Surrogate-model predictions

[surrogate r²SCAN+rVV10] hexagonal MoN (101̄0)/fluorite-type NiSi₂ (110) interface: work of separation = 2.89 J/m²
[surrogate r²SCAN+rVV10] P-4m2 AlGaAs2(100) [zincblende (110)] on Fd-3m Co3O4(110): work of separation = 2.4 J/m²
[surrogate r²SCAN+rVV10] body-centered tetragonal In (110)/cubic Rb₂O (110) interface (remark: this method failed a lab check: work of separation): work of separation = 0.95 J/m²
[surrogate r²SCAN+rVV10] MAX-phase Ti₂AlN (0001)/tetragonal Y₂BiO₂ (103) interface: work of separation = 2.69 J/m²
[surrogate r²SCAN+rVV10] delafossite PtCoO₂ (0001)/cubic Sc₃InN (110) interface: work of separation = 4.99 J/m²
[surrogate r²SCAN+rVV10] orthorhombic Ru₄Si₃ (001)/orthorhombic Sr₂Sn (100) interface (remark: this method failed a lab check: work of separation): work of separation = 1.76 J/m²
[surrogate r²SCAN+rVV10] 413 MAX phase AlTi₄N₃ (0001)/orthorhombic Ti₆Ge₅ (010) interface: work of separation = 4.37 J/m²
[surrogate r²SCAN+rVV10] hexagonal Ru (0001)/trigonal SrZn₂P₂ (0001) interface (remark: this method failed a lab check: work of separation): work of separation = 2.41 J/m²
[surrogate r²SCAN+rVV10] CuAu (101)/Bi₂O₃ (010) (bismite type) interface (remark: this method failed a lab check: a work of adhesion's change between two substrates): work of separation = 0.71 J/m²
[surrogate r²SCAN+rVV10] R-3 Pd20Te7(11-20) on P-3m1 CaI2(0001) (remark: this method failed a lab check: work of separation): work of separation = 0.37 J/m²
[surrogate r²SCAN+rVV10] cubic ZrIr₃ (100)/hexagonal Mg (0001) interface: work of separation = 4.06 J/m²
[surrogate r²SCAN+rVV10] tetragonal CuAl₂ (110)/hexagonal LaGa₂ (101̄1) interface: work of separation = 1.96 J/m²
[surrogate r²SCAN+rVV10] cubic YB₁₂ (110)/ferroelectric orthorhombic HfO₂ (110) interface (remark: this method failed a lab check: work of separation): work of separation = 2.85 J/m²
[surrogate r²SCAN+rVV10] tetragonal NbAs (001)/orthorhombic ZrPtGe (001) interface: work of separation = 4.06 J/m²
[surrogate r²SCAN+rVV10] fcc Co (110)/WC-type MoP (101̄0) interface: work of separation = 3.81 J/m²
[surrogate r²SCAN+rVV10] fcc Pt (111)/orthorhombic PdF₄ (100) interface (remark: this method failed a lab check: work of separation): work of separation = 2.1 J/m²
[surrogate r²SCAN+rVV10] Pmmn Ag3Sn(100) on P-3m1 BaMg2P2(0001) (remark: this method failed a lab check: work of separation): work of separation = 0.97 J/m²
[surrogate r²SCAN+rVV10] tetragonal TiAlN₂ (110) [rock salt (100)]/hexagonal CuAlO₂ (101̄0) interface (remark: this method failed a lab check: work of separation): work of separation = 1.57 J/m²
[surrogate r²SCAN+rVV10] Pm-3m TiRu(110) on P2/c InNbO4(110) (remark: this method failed a lab check: work of separation): work of separation = 2.68 J/m²
[surrogate r²SCAN+rVV10] Pm-3m HoRh(110) on R-3c GaF3(01-12) (remark: this method failed a lab check: work of separation): work of separation = 1.93 J/m²
[surrogate r²SCAN+rVV10] L12 ThRh₃ (110)/brownmillerite Ba₂In₂O₅ (100) interface (remark: this method failed a lab check: work of separation): work of separation = 3.77 J/m²
[surrogate r²SCAN+rVV10] In (101)/HfSi₂ (101) (C49 type) interface (remark: this method has passed no lab check, and failed one on pairs that react): work of separation = 1.47 J/m²
[surrogate r²SCAN+rVV10] Pm-3m SrTiO3(110) on Pnma SrSnO3(010): work of separation = 1.34 J/m²
[surrogate r²SCAN+rVV10] tetragonal NbPd₃ (001)/C40 NbGe₂ (101̄1) interface: work of separation = 3.64 J/m²